ML estimates (not simulated directly)

Task: estimate the ML-DFT (r2SCAN) result for Tc in Ta at 450 K.
Answer: Gibbs free energy of grain boundary segregation -0.21 eV